ML-r2SCAN meta-GGA gives Sc$_{3}$Cu$_{4}$Sn$_{4}$ (No. 71) a bulk modulus B$_{0}$ of 96 GPa. an ML model of a dielectric-dependent hybrid + spin-orbit coupling predicts that the junction between BaZrO$_{3}$ and Ba$_{0.5}$Pb$_{0.5}$HfO$_{3}$, strained to BaZr$_{0.5}$Sn$_{0.5}$O$_{3}$ (001) (remark: this method failed a lab check) has a valence-band offset (BaZrO$_{3}$ minus Ba$_{0.5}$Pb$_{0.5}$HfO$_{3}$) of -0.7 eV. ML-r2SCAN+rVV10 predicts that monoclinic TiS$_{3}$(001) deposited on tetragonal Cu$_{2}$ZnGeTe$_{4}$(001) (remark: this method failed a lab check) has a separation work of 0.3 J m-2. ML-r2SCAN+rVV10 with HSE06 band edges predicts that F on Te's site in AgGaTeSe (Cc) (in the growth that favours it most) (remark: further charges may be stable) has a formation energy for E$_{F}$ in the middle of the band gap of 1.7 eV. ML-r2SCAN+rVV10 with HSE06 band edges gives Ru(0001)/BaWO$_{4}$(001) (scheelite structure) a φ$_{Bn}$ of 2.0 eV. ML-r2SCAN meta-GGA gives NbCr2 on AlN(000-1) an interfacial energy γ of 2.7 J m-2. ML-r2SCAN meta-GGA predicts that Mo$_{2}$B/ZnS(001) has an interfacial energy γ of 1.6 J m-2. ML-r2SCAN meta-GGA gives RuLa3 (Immm) a bulk modulus B$_{0}$ of 34 GPa. ML-r2SCAN+rVV10 gives cubic ScAs(100) deposited on hexagonal Nb$_{2}$AlC(0001) (remark: this method failed a lab check) a separation work of 3.0 J m-2. ML-r2SCAN meta-GGA predicts that Ca2SnSiO4I2 (P-1) (remark: without LO-TO splitting) has a highest Γ-point phonon frequency of 1026 1/cm. ML-r2SCAN meta-GGA gives Al$_{0.66}$Zr$_{0.24}$Nb$_{0.1}$O$_{x}$ glass (remark: a learned potential made the glass) a static relative permittivity ε$_{r}$ of 14. ML-r2SCAN meta-GGA gives TaHf$_{3}$ (No. 63) a ΔH$_{f}$ of 0.1 eV atom⁻¹. ML-HSE06 hybrid DFT predicts that InAlSnO5 (Ccce) has a predicted bandgap energy of 3.7 eV. ML-r2SCAN meta-GGA predicts that SrAg$_{2}$S$_{2}$ (No. 139) has a m$_{h}$ of 1.0 m_0. ML-r2SCAN+rVV10 gives AlGeTe$_{3}$ (No. 162) a m$_{h}$ of 0.5 m_0. ML-HSE06+D3 gives Bi$_{4}$GeS$_{7}$ (No. 164) a ΔH$_{f}$ of -0.3 eV atom⁻¹.